Calculated results with some random noise added

## bixbyite In2O3 (Ia-3), Ga on In's site next to Ti on In's site
approximate hybrid DFT (HSE06) results
binding energy (positive if they attract) (Ga_In(+1) + Ti_In(+1) → Ga_In–Ti_In(+2)): 0.36 eV

## beta-Ga2O3 (C2/m), nearest-neighbor N_O–Zn_Ga pair
approximate hybrid DFT (HSE06) results
remark: N_O–Zn_Ga(+1) is lower with its parts further apart; N_O–Zn_Ga(+1) has rearranged away from the named sites; the host may rearrange around N_O–Zn_Ga(+1)
binding energy (positive if they attract) (N_O(+2) + Zn_Ga(-1) → N_O–Zn_Ga(+1)): 1.32 eV

## diamond cubic Si (Fd-3m), nearest-neighbor Au_Si–In_Si pair
approximate hybrid DFT (HSE06) results
binding energy (positive if they attract) (Au_Si(-1) + In_Si(-1) → Au_Si–In_Si(-2)): 0.75 eV

## monoclinic HfO2 (P21/c), Sn on Hf's site next to interstitial N
approximate hybrid DFT (HSE06) results
remark: Sn_Hf–N_i(+5) may not be converged; N_i can rearrange into a lower defect
binding energy (positive if they attract) (Sn_Hf(+1) + N_i(+3) + h⁺ → Sn_Hf–N_i(+5)): 0.79 eV

## tetragonal ZrSiO4 (I41/amd), nearest-neighbor N_O–Y_Zr pair
approximate hybrid DFT (HSE06) results
binding energy (positive if they attract) (N_O(+1) + Y_Zr(-1) → N_O–Y_Zr(0)): 0.86 eV

## diamond-cubic Ge (Fd-3m), nearest-neighbor P_Ge–Va_Ge pair
approximate hybrid DFT (HSE06) results
binding energy (positive if they attract) (P_Ge(+1) + v_Ge(-3) → P_Ge–v_Ge(-2)): 0.45 eV

## alpha-Al2O3, nearest-neighbor Mg_Al–Va_Al pair
approximate hybrid DFT (HSE06) results
remark: Mg_Al–v_Al(0) can rearrange into a lower defect; Mg_Al–v_Al can rearrange into a lower defect; the host may rearrange around v_Al(+1); v_Al can rearrange into a lower defect
binding energy (positive if they attract) (Mg_Al(-1) + v_Al(+1) → Mg_Al–v_Al(0)): 0.69 eV

## monoclinic ZrO2 (P21/c), nearest-neighbor Ga_Zr–Y_Zr pair
approximate hybrid DFT (HSE06) results
remark: the host may rearrange around Ga_Zr–Y_Zr(0); the host may rearrange around Ga_Zr(+1)
binding energy (positive if they attract) (Ga_Zr(+1) + Y_Zr(-1) → Ga_Zr–Y_Zr(0)): 1.54 eV